Machine-learning estimates, not calculations

Calculations on Fm-3m TbAs(100) on Cmce Ga(111) with ML-estimated r2SCAN+rVV10 yield a W_sep of 1.15 J/m².
Calculations on P63/mmc Sc2O2S(0001) on Fm-3m PbF2(111) with ML-estimated r2SCAN+rVV10 yield a W_sep of 0.7 J/m².
With ML-estimated r2SCAN+rVV10, we obtain for cubic ScAl3(100) deposited on ilmenite-type CaSnO3(0001) (remark: this method failed a lab check: work of separation) a W_sep of 0.7 J/m².
With ML-estimated r2SCAN+rVV10, we obtain for tetragonal NbRu(101) deposited on FeB-type TiB(001) a W_sep of 4.65 J/m².
Calculations on Pnma CaTiO3(100) on F-43m InAs(110) with ML-estimated r2SCAN+rVV10 yield a W_sep of 0.44 J/m².
With ML-estimated r2SCAN+rVV10, we obtain for fcc Cu(100) deposited on cubic LaAlO3(100) (remark: this method failed a lab check: work of separation) a W_sep of 1.31 J/m².
Calculations on CrSi2-type TaGe2(10-10) deposited on hexagonal Ru(0001) with ML-estimated r2SCAN+rVV10 yield a W_sep of 3.71 J/m².
Calculations on FeB-type TiB(101) deposited on cubic Cs2PbCl6(100) with ML-estimated r2SCAN+rVV10 (remark: this method failed a lab check: work of separation) yield a W_sep of 1.33 J/m².
With ML-estimated r2SCAN+rVV10, we obtain for P63/mmc Al5C3N(0001) on I41/amd CaCrO4(101) a W_sep of 0.83 J/m².
Calculations on γ-Ni(111) deposited on body-centered cubic Li(100) with ML-estimated r2SCAN+rVV10 yield a W_sep of 2.39 J/m².
Calculations on P63/mmc Ta4AlC3(0001) on Fd-3m LuRh2(100) with ML-estimated r2SCAN+rVV10 yield a W_sep of 4.55 J/m².
Calculations on orthorhombic AgCuS(010) deposited on cubic ZnSe(100) with ML-estimated r2SCAN+rVV10 yield a W_sep of 0.45 J/m².
Calculations on orthorhombic ZrPtGe(001) deposited on γ-Ni(100) with ML-estimated r2SCAN+rVV10 yield a W_sep of 4.05 J/m².
Calculations on R-3m HgIn(01-12) on Pm-3n Mo3Si(100) with ML-estimated r2SCAN+rVV10 yield a W_sep of 2.44 J/m².
Calculations on cubic HfW2(100) deposited on tetragonal NbPd3(001) with ML-estimated r2SCAN+rVV10 yield a W_sep of 5.39 J/m².
Calculations on I4/mcm Ni2B(101) on C2/c LuNbO4(22-1) with ML-estimated r2SCAN+rVV10 (remark: this method failed a lab check: work of separation) yield a W_sep of 1.39 J/m².
Calculations on P6/mmm YCu5(11-21) on Pm-3m TlCl(110) with ML-estimated r2SCAN+rVV10 (remark: this method failed a lab check: work of separation) yield a W_sep of 1.18 J/m².
Calculations on trigonal Co2AlSi2(0001) deposited on orthorhombic Ag2SO4(001) with ML-estimated r2SCAN+rVV10 (remark: this method failed a lab check: work of separation) yield a W_sep of 1.42 J/m².
With ML-estimated r2SCAN+rVV10, we obtain for I4/mmm WSi2(110) on Pnma CaTiO3(010) (remark: this method failed a lab check: work of separation) a W_sep of 1.49 J/m².
Calculations on β-Co(110) deposited on tetragonal Ga2AsP(112) [zincblende (110)] with ML-estimated r2SCAN+rVV10 (remark: this method failed a lab check: work of separation) yield a W_sep of 2.38 J/m².
Calculations on B2 NdCd(110) deposited on FeB-type ZrGe(001) with ML-estimated r2SCAN+rVV10 yield a W_sep of 2.05 J/m².
With ML-estimated r2SCAN+rVV10, we obtain for B2 SmRh(100) deposited on cubic Nb3Sn(100) a W_sep of 4.29 J/m².
With ML-estimated r2SCAN+rVV10, we obtain for TaN(11-20) (P-6m2) deposited on orthorhombic SrSn(010) a W_sep of 2.16 J/m².
Calculations on pyrite-type PdAs2(110) deposited on cubic SnF3(110) with ML-estimated r2SCAN+rVV10 (remark: this method failed a lab check: work of separation) yield a W_sep of 0.55 J/m².